| Crystal | Functional | Remark | Top optical phonon [cm-1] |
|---|---|---|---|
| barite-type RaSO₄ | ML-r2SCAN | without LO-TO splitting | 1189 |